1. Ca$_3$Ag$_4$In$_2$ (space group C2/m, #12): ML-r²SCAN C$_{66}$ 21.5 GPa
2. Ti3BO2 (space group Immm): ML-r²SCAN C$_{66}$ 138.8 GPa
3. Na2B2SeS3 (space group C2): ML-r²SCAN C$_{66}$ 18.6 GPa
4. ZnAuF$_5$ (space group P$\bar{1}$, #2): ML-r²SCAN C$_{66}$ 17.4 GPa
5. HgCaMg$_2$Ge$_2$ (space group P4mm, #99): ML-r²SCAN C$_{66}$ 31.5 GPa
6. Ir$_5$Ru$_{10}$Se$_{18}$S$_{12}$ (space group I4/mmm, #139): ML-r²SCAN+rVV10 C$_{66}$ 81.5 GPa
7. SrNi$_3$Rh$_2$ (space group Cmmm, #65): ML-r²SCAN C$_{66}$ 60.2 GPa
8. Sr3MgGa (space group P1): ML-r²SCAN C$_{66}$ 13.3 GPa
9. SrRh$_2$Mg$_2$ (space group Fddd, #70): ML-r²SCAN C$_{66}$ 26.8 GPa
10. NaAg$_3$Ru$_2$O$_6$ (space group C2/m, #12): ML-r²SCAN C$_{66}$ 45.4 GPa
11. La$_5$Si$_5$O$_2$ (space group Pmm2, #25): ML-r²SCAN C$_{66}$ 54.6 GPa
12. Ca$_5$Zn$_{10}$In$_3$Sb$_2$P (space group Pmmm, #47): ML-r²SCAN C$_{66}$ 37.6 GPa
13. Si$_3$As$_{12}$H$_{12}$N$_6$F$_{20}$ (space group P$\bar{1}$, #2): ML-r²SCAN+rVV10 C$_{66}$ 9.7 GPa
14. Ho6Sb3AsP2 (space group P1): ML-r²SCAN+rVV10 C$_{66}$ 44.4 GPa
15. BiGa$_3$S$_6$ (space group P1, #1): ML-r²SCAN C$_{66}$ 15.3 GPa
16. PdNiGe2 (space group Cmcm): ML-r²SCAN C$_{66}$ 70.2 GPa